Estimates, from a fitted model

For each compound: ML-estimated stiffness coefficient C11 [GPa]; ML-estimated total thermal conductivity [W/m·K]; ML-estimated highest optical mode frequency [wavenumbers]; ML-estimated incompressibility [GPa]; ML-estimated temperature of fusion [K]
Ti0.83V0.17 151 14 276 105 1600
Re0.85Co0.15 563 34 213 358 2600
BaV2Zn3O9 142 1.9 907 85 1400
Ba5Hg2 25.2 10 88.5 14.8 930
Ag3SI0.81Cl0.19 (Pm-3m, cubic) 62 0.24 289 44.9 900
Mg0.9Mn0.1O2H2 139 7.8 3958 43.6 940
F (fluorine) 6.3 2.3 1108 4.01 78
Ir0.18V0.82 328 38 303 216 2000